Estimates for ideal, clean interfaces

Ir (110) grown on CoF2 (110) was studied in estimated r²SCAN+rVV10 (remark: this method failed a lab check: work of separation), where its interfacial work of separation equals 1.1 J/m2.

Within estimated r²SCAN+rVV10, ZrTe2 (0001) grown on SrS2 (112) (remark: this method failed a lab check: work of separation) is found to have an interfacial work of separation of 0.4 J/m2.

Within estimated r²SCAN+rVV10, BaMg2P2 (0001) grown on GeS (001) is found to have an interfacial work of separation of 0.4 J/m2.

Within estimated r²SCAN+rVV10, ScB12 (110) grown on Ca2Ta2O7 (110) (remark: this method failed a lab check: work of separation) is found to have an interfacial work of separation of 1.7 J/m2.

Within estimated r²SCAN+rVV10, Fm-3m LaSe(100) on F-43m TaRuSb(110) (remark: this method failed a lab check: work of separation) is found to have an interfacial work of separation of 1.9 J/m2.

Within estimated r²SCAN+rVV10, Pm-3n W(111) on P-3m1 Sb2Te(0001) is found to have an interfacial work of separation of 3.3 J/m2.

tetragonal MoO2 (101) grown on ZnF2 (101) was studied in estimated r²SCAN+rVV10 (remark: this method failed a lab check: work of separation), where its interfacial work of separation equals 2.5 J/m2.

Within estimated r²SCAN+rVV10, TiGe2 (001) grown on MnPt (110) is found to have an interfacial work of separation of 3.2 J/m2.